Crystal & Method & Remark & Result \\
\hline
ErAs contact to AlGaN2(000-1) & ML-r2SCAN meta-GGA & - & interface energy 1.62 J/m² \\
VPt3 contact to c-BN(110) & ML-r²SCAN with HSE06 band edges & this method failed a lab check & electron barrier 3.25 eV \\